formula, symmetry, theory, rms band velocity at the Fermi level [×10⁵ m/s]
Al4 Pt6 Sn9 W1, #141, ML-r2SCAN meta-GGA, 5.09
YBe4B4, P42/nmc, ML-r2SCAN meta-GGA, 7.42
Nb2 O6 Ta1, #166, ML-r2SCAN meta-GGA, 2.97
Ag17 Cl36 I8 Mn8, #8, ML-r2SCAN+U, 1.16
PdCo2Ir, Imm2, ML-r2SCAN meta-GGA, 4.42
Ca2 Cu1 La1 Ni1 Pd3 Si4, #25, ML-r2SCAN meta-GGA, 5.13
ScAlB3, Cmcm, ML-r2SCAN meta-GGA, 6.88
Al3 Pd1 Si2 Y3, #189, ML-r2SCAN meta-GGA, 4.16
Ca2 Os1 Y2, #12, ML-r2SCAN meta-GGA, 2.79
CaIn3Sn, C2/m, ML-r2SCAN meta-GGA, 8.2
Ag2 Ir2 Y5, #64, ML-r2SCAN meta-GGA, 2.80
Ag1 Nb1 Zr1, #129, ML-r2SCAN meta-GGA, 4.33
Ga1 Ru1 Tb1, #62, ML-r2SCAN meta-GGA, 3.44
Nb4GeC2, Cmcm, ML-r2SCAN meta-GGA, 3.60
Ag1 Ga6 Ir6 Zn2, #15, ML-r2SCAN meta-GGA, 5.49
Ba2Li3Ge2, C2/m, ML-r2SCAN meta-GGA, 3.61
Nb2VGa2, P4/mbm, ML-r2SCAN meta-GGA, 3.60
Cr2 Ga1 V6, #12, ML-r2SCAN meta-GGA, 1.68
Pb1 Pd8, #139, ML-r2SCAN+rVV10, 3.53
In1 Ni5 Ta1, #123, ML-r2SCAN meta-GGA, 3.82
ZnWRh2, Fm-3m, ML-r2SCAN meta-GGA, 2.85
Ba3 Fe6 Ni2 Rh1, #139, ML-r2SCAN meta-GGA, 2.52
IrAg2Zn8, Immm, ML-r2SCAN meta-GGA, 8.3
Y5BiS4, Immm, ML-r2SCAN meta-GGA, 6.33
La1 Rh1, #63, ML-r2SCAN meta-GGA, 5.18
Ag1 Eu1 Zn6, #123, ML-r2SCAN meta-GGA, 6.08
MnLaRhGa, F-43m, ML-r2SCAN meta-GGA, 3.56
Ga1 V7, #200, ML-r2SCAN meta-GGA, 2.05
Tl4C2BiS, P-6m2, ML-r2SCAN meta-GGA, 7.38
Al2 Li1 Rh1, #166, ML-r2SCAN meta-GGA, 8.4
Ag2 In1 Zr1, #216, ML-r2SCAN meta-GGA, 6.69
La3 Si1 Zn5, #74, ML-r2SCAN meta-GGA, 2.69